These calculated values have been blurred a little, so none is exact.

Approximate HSE06 with spin–orbit coupling predicts the change in electron barrier height (ΔΦ_B,n) for the phosphorus impurity in a cavity of the amorphous Ti0.50Si0.50 overlayer at its contact with the silicon substrate (site 3, neighbouring 1 Ti and 4 Si, sample 6) to be 0.1 eV.
Estimated unrelaxed work of adhesion for 1L TiS3 in contact with Au(111) (approximate r2SCAN+rVV10): 0.89 J/m^2.
For a film of crystalline Ni3W on a-ZrO2, with 4.5 O/nm² at the interface (remark: a learned potential made the glass), we find the approximate r2SCAN meta-GGA unrelaxed W_sep to be about 2.75 J/m^2.
Approximate r2SCAN meta-GGA | a Σ5(310) grain boundary in Cu with S in hole 1 and O for its roomy atom | segregation energy per point defect | about -1.3 eV
If approximate r2SCAN meta-GGA is used for C_i migration in GaP (charge state +2), the resulting barrier to long-range migration in three dimensions is about 1.32 eV.
Note that the approximate r2SCAN with HSE06 band edges Φ_Bn for Cr3Ge on 6H-SiC(0001) (remark: this method failed its lab check) is about 0.69 eV.
In approximate HSE06 hybrid DFT, the transition level (4−/2−) above E_v associated with the complex formed by a zirconium monovacancy and a germanium atom occupying a zirconium lattice site (VZr–GeZr) in m-ZrO2 (remark: the host may rearrange around Ge_Zr–v_Zr(-2); Ge_Zr–v_Zr(-4) may not be converged) is about 2.2 eV.
The entry for F in Rh at 550 K records the approximate r2SCAN meta-GGA free energy of solute segregation to grain boundaries as -1.6 eV.
Q: What is the approximate HSE06 hybrid DFT barrier to long-range migration in three dimensions for indium-vacancy-assisted migration of indium-site magnesium in bixbyite In2O3 (Ia-3, charge state -4) (remark: The guest and the vacancy have formal charges of one sign, so they may repel, and be kept together only by the definition)? A: 1.8 eV.
The entry for the complex formed by a fluorine atom occupying an oxygen lattice site and a fluorine atom occupying an oxygen lattice site (FO–FO) in cubic Sc2O3 records the approximate PBE0 transition level (0/2+) above E_v as 5.48 eV.
For reference, the approximate HSE06 hybrid DFT acceptor level (−/0) above E_v for the complex formed by a beryllium atom occupying a boron lattice site and a beryllium atom occupying a boron lattice site (BeB–BeB) in h-BN (P63/mmc) is about 1.0 eV.
Entry for sample 3 of the Ge/amorphous Ti0.50Ge0.50 junction with Ge replaced by B at site 5 of the film (neighbour shell of 5 Ti and 3 Ge): approximate r2SCAN (VASP, unrelaxed, k points: 2) change in electron barrier height (ΔΦ_B,n) = 0.04 eV.
We report the approximate r2SCAN meta-GGA energy of the lowest-lying structure found with net charge -1 and pair distance 3.92 Å, referenced to the closest pair for the complex formed by a magnesium atom occupying a hafnium lattice site and a fluorine atom occupying an oxygen lattice site (MgHf–FO) in monoclinic HfO2 as 0.57 eV.
For a nitrogen atom occupying an oxygen lattice site (NO) in HfZrO4 (Pc, long-range-ordered alloy), the metastable acceptor level (−/0) above E_v expected from approximate r2SCAN meta-GGA is about 1.58 eV.
Result for the complex formed by a copper atom occupying a gallium lattice site and a boron atom occupying a gallium lattice site (CuGa–BGa) in GaAs, approximate r2SCAN meta-GGA level, acceptor level (−/0) above E_v: about 0.3 eV.
The approximate r2SCAN meta-GGA value of the binding energy E_b (Al_Si[−] + V_Si[+] → (Al_Si–V_Si)[0], positive = bound) for Al on Si's site next to a vacancy of Si in diamond cubic Si (Fd-3m) is 1.42 eV.
The approximate HSE06 hybrid DFT functional places the binding energy E_b (neutral pair from neutral constituents, positive = bound) for a vacancy of Be next to a vacancy of Be in wurtzite BeO (P63mc) (remark: v_Be–v_Be can rearrange into a lower defect) at about 0.97 eV.
Within the approximate HSE06 hybrid DFT approximation, the metastable double donor level (+/2+) above E_v for the complex formed by a phosphorus atom occupying a carbon lattice site and an oxygen atom occupying a carbon lattice site (PC–OC) in 4H-SiC (P63mc) takes the value 1.27 eV.
